Estimates for ideal, clean interfaces

{"compound": "P-6m2 MoP(0001) on P42/mnm Ti2N(111)", "method": "surrogate r2SCAN+rVV10", "separation work [J m-2]": 4.94}
{"compound": "P63mc CdBr2(0001) on F-43m GaAs(111)B", "method": "surrogate r2SCAN+rVV10", "separation work [J m-2]": 0.23}
{"compound": "PtSe₂(0001)/AlGaN₂(010) [wurtzite (10-10)] interface", "method": "surrogate r2SCAN+rVV10", "remark": "this method failed a lab check: work of separation", "separation work [J m-2]": 0.53}
{"compound": "Ce(111)/MgO(001) (rock salt type) stack", "method": "surrogate r2SCAN+rVV10", "remark": "this method failed a lab check: a work of adhesion's change between two substrates", "ideal work of separation (W_sep) [J m-2]": 0.95}
{"compound": "F-43m ZnS(100) on Pnma MoO3(100)", "method": "surrogate r2SCAN+rVV10", "separation work [J m-2]": 0.47}
{"compound": "PtSb(101̄0)/TiN(100) interface", "method": "surrogate r2SCAN+rVV10", "separation work [J m-2]": 0.91}
{"compound": "AuSn(101̄0)/cubic GeTe(111) interface", "method": "surrogate r2SCAN+rVV10", "remark": "this method failed a lab check: work of separation", "separation work [J m-2]": 0.69}
{"compound": "hexagonal Co(0001)/ZrN(100) interface", "method": "surrogate r2SCAN+rVV10", "separation work [J m-2]": 2.75}
{"compound": "P6/mmm YSi2(11-20) on Pm-3m MgAg(111)", "method": "surrogate r2SCAN+rVV10", "separation work [J m-2]": 1.63}
{"compound": "SrTa₂O₆(100)/MgS(100) interface", "method": "surrogate r2SCAN+rVV10", "separation work [J m-2]": 0.84}
{"compound": "C2/m TaSb2(001) on P63/mmc Ta2GaC(0001)", "method": "surrogate r2SCAN+rVV10", "separation work [J m-2]": 4.27}
{"compound": "Lu(101̄0)/LaMg(110) interface", "method": "surrogate r2SCAN+rVV10", "separation work [J m-2]": 1.92}